ML-r2SCAN+rVV10 predicts that a-Si0.72K0.14Ca0.14O1.65 (remark: a learned potential made the glass) has a formation energy relative to the pure elements of -3.0 eV atom⁻¹. ML-HSE06 hybrid DFT gives O-site N (NO) in SnH$_5$C$_2$PO$_3$ (Cc) (remark: further charges may be stable) a donor level (+/0) above E$_v$ of 0.4 eV. ML-r2SCAN meta-GGA gives BaRa$_3$Ca$_2$O$_{12}$ (Pc) a bulk modulus of 72 GPa. ML-r2SCAN+rVV10 with HSE06 band edges predicts that R$\bar{3}$c Al$_2$O$_3$(0001)/I4/mmm BaO$_2$(110), coincidence cell 2 has a VBO (Al$_2$O$_3$ relative to BaO$_2$) of -1.6 eV.